Estimates, from a fitted model

For each compound: ML-estimated thermal conductivity [W/(m K)]; ML-estimated polycrystalline Young's modulus [GPa]; ML-estimated characteristic Debye temperature [K]; ML-estimated melting point [K]; ML-estimated formation enthalpy [eV/at.]
Ca$_{1.004}$Mg$_{0.982}$In$_{0.0109}$Y$_{0.0001}$Mn$_{0.003}$C$_{2}$O$_{6}$: 5.9 120 575 1339 -2.4
Fe$_{0.8}$Zn$_{0.2}$Al$_{2}$O$_{4}$: 7.1 240 712 1986 -2.9
Si$_{2}$Ag: 10.7 100 350 1031 0.09
AgBaB$_{9}$O$_{15}$: 2.84 77 447 1004 -2.6
FeSbTi: 11.9 150 347 1583 -0.45
As3Ga: 4.58 80 275 883 -0.19
Al$_{0.2}$In$_{0.8}$As: 6.8 76 261 1240 -0.36
Te$_{6}$HfAs$_{2}$: 0.97 42 166 965 -0.37
TbScS3: 1.50 100 327 1742 -2.3
DyRb$_{2}$KF$_{6}$: 1.48 42 251 1294 -3.6
Cr$_{2}$MnTe$_{4}$: 1.63 61 192 1203 -0.43
indium(III) chloride: 1.69 20 166 681 -1.4
Mo0.88W0.12S2: 71 100 303 1532 -1.0
BiZr$_{3}$Sc$_{4}$O$_{13}$Cl: 2.06 170 474 1966 -3.4
Eu2NiSbAs [Cmc21]: 2.94 77 213 1384 -1.0
SiC$_{0.95}$Zr$_{0.05}$: 73 350 957 2519 -0.31
Rb4SrSn3S9: 0.62 29 184 1060 -1.2
PCl$_{0.5}$F$_{4.5}$: 1.38 11 180 208 -2.5
IrAgSb: 8.2 120 210 1324 -0.10
Sn$_{0.07}$Ge$_{0.93}$: 9.6 110 340 900 -0.01
Tl$_{9}$Nb$_{3}$Cs$_{2}$Te$_{13}$: 0.313 21 106 888 -0.47
Cs$_{0.2}$Rb$_{0.8}$Cd$_{4}$As$_{3}$: 1.07 42 176 1045 -0.30
LiInHg3S5: 0.87 43 186 1071 -0.55
KSbP$_{2}$: 1.88 29 216 803 -0.29